ML-r²SCAN gives trigonal SrCaPd2Zn2 [#164] a bandwidth of hyperbolic dispersion of 0.000 eV.